LiVS₂ [P6₃/mmc] (temperature: 300 K) was studied in ML-r²SCAN, where its thermal-conductivity-weighted median phonon group velocity equals 3.5 km s⁻¹.

Within ML-r²SCAN, NaPb₂BrO₆ [P2₁/c] is found to have a dimensionless Fröhlich hole–phonon coupling constant of 7.

Within ML-r²SCAN, BaMg₆Si₂ [P4/mmm] is found to have a longitudinal speed of sound of 5.9 km s⁻¹.

Within ML-r2SCAN+rVV10, Y₄AlGaBi₂S₁₂ [P1] (temperature: 300 K) is found to have a 100 × κC/(κP + κC) of 19.

S3H10Fe2N14 [P-1] was studied in ML-r2SCAN+rVV10 shifted to the HSE06 gap, where its linear absorption coefficient (direct transitions, 589 nm) equals 0 per μm.

Within ML-r²SCAN, Gd₆FeSb₂ [P-62m] is found to have a ρ × λ (best axis) of 27 ×10⁻¹⁶ Ω m².

InCuZn₄ [P4/mmm] was studied in ML-r²SCAN, where its ratio of absorption cross-section to particle volume for a small sphere suspended in water at wavelengths of 400 to 700 nm equals 7.0 μm²/μm³.

Copper incorporated on the erbium sublattice in cesium erbium cadmium telluride (CsErCdTe3) [Cmcm] (growth conditions most conducive to defect formation) was studied in ML-r2SCAN+rVV10 with HSE06 band edges (remark: further charges may be stable), where its defect formation energy ΔHD,q (q = -1, EF = EV) equals 1.8 eV.

Within ML-r²SCAN, Zn₄Ag₆BF₁₇ [C2/m] is found to have a modulus of elasticity of 43 GPa.

Within ML-r2SCAN with HSE06 band edges, C on O's site in CaGa2O4 [P21/c] (in the growth that favours it most) (remark: further charges may be stable) is found to have a defect formation energy ΔHD,q (q = -1, EF = EV) of 7.7 eV.

Mn3Ag2Te9S2 [C2/m] was studied in ML-r2SCAN+rVV10, where its hyperbolic bandwidth equals 0.00 eV.

Within ML-HSE, Rb2NaInF6 [Fm-3m] is found to have a birefringence Δn of 0.00.

AtBr [Cmcm] was studied in ML-r2SCAN shifted to the HSE06 gap with spin–orbit coupling, where its static index of refraction (electronic only) equals 2.8.

Mg₅VO₆ [C2/m] was studied in ML-r2SCAN shifted to the HSE06 gap, where its nc(589 nm) equals 1.8.

Within ML-r²SCAN, CaZrGe [I4/mmm] is found to have a lowest principal unscreened plasma frequency of 1.3 eV.

AlGa₃SbAs₅ [P-43m] was studied in ML-HSE, where its predicted minimum direct energy gap equals 0.8 eV.